orthorhombic PtK₂Te₂ (#63) / ML-DFT (r2SCAN) / estimated band gap 0.9 eV
orthorhombic Hf₂ScCN₂ (#51) / ML-DFT (r2SCAN) / estimated band gap 0.0 eV
YSe contact to Ga₂AsP(110) / ML-r2SCAN with HSE06 band edges (remark: this method failed a lab check) / electron barrier 1.2 eV
AlAs/In0.625Al0.25Ga0.125As0.5625Sb0.4375 on InAs(001) / ML-HSE06 + spin-orbit coupling (remark: this method failed a lab check) / hole barrier from the first layer into the second -0.5 eV
monoclinic ErCsAs₂O₇ (#14) / ML-hybrid DFT (HSE06) (remark: 4f levels left out) / estimated band gap 5.8 eV
orthorhombic Al₂Pd(201) (#64) / ML-DFT (r2SCAN) / work function 4.4 eV
monoclinic Nb₈ScY₇O₃₂ (#5), Sc vacancy defect / ML-hybrid DFT (HSE06) (remark: further charges may be stable) / transition level above valence band (+1/0) 1.5 eV
hexagonal Mn₂Se₃S (#187), one sulfur and one selenium atom with their lattice sites swapped, charge: 0 / ML-r2SCAN+rVV10 / energy to exchange two nearby atoms -0.1 eV